Estimated by a model fitted to DFT

Calculations on a trigonal ZrTe2(0001)/hexagonal ScB2(11-20) stack with estimated r²SCAN+rVV10 yield an interface separation energy of 1.09 J m-2.